# Machine-learning estimates for real and hypothetical materials (not calculations)

| Formula | Space group | Functional | Rigidity modulus [GPa] |
|---|---|---|---|
| ZrTeBr | R3m, #160 | ML-r²SCAN+rVV10 | 17.4 |